# Learned estimates of DFT results for materials that may not exist

* triclinic RbInI<sub>3</sub> (space group P-1, No. 2): ML-r²SCAN+rVV10 estimated band gap 2.5 eV
* ZnS<sub>1−x</sub>Se<sub>x</sub> (x = 0.375)/Zn<sub>0.5625</sub>Mg<sub>0.4375</sub>S<sub>0.625</sub>Se<sub>0.375</sub>, pseudomorphic on Zn<sub>0.9375</sub>Cd<sub>0.0625</sub>S(110): ML-HSE06 + SOC (remark: this method failed a lab check) hole barrier from the first layer into the second 0.3 eV
* tetragonal Sr<sub>2</sub>CuGaO<sub>3</sub>S (space group P4/nmm, No. 129): ML-DFT (r2SCAN) electronic permittivity 4.9
* IrSe2 (space group P-1), neutral Se vacancy, Se-rich: ML-r²SCAN+rVV10 formation energy 2.3 eV
* triclinic SrY<sub>2</sub>Al<sub>2</sub>Cu<sub>3</sub>O<sub>10</sub> (space group P1, No. 1): ML-r²SCAN+U bulk modulus 150 GPa
* Ti3Sb on AlGaAs2(110): ML-DFT (r2SCAN) interface energy 0.2 J/m²
* Cd dissolved in Ta at 600 K: ML-DFT (r2SCAN) free energy of segregation to grain boundaries -0.4 eV
* Ba2SnTe3 (space group Cmcm): ML-r²SCAN+rVV10 formation energy -1.4 eV/atom